# Properties predicted by machine learning for known or invented materials (not calculations)

* Er$_2$AlTcRu (211) surface (I$\bar{4}$3m, no. 217): ML-r²SCAN specific surface energy 1.62 J m⁻²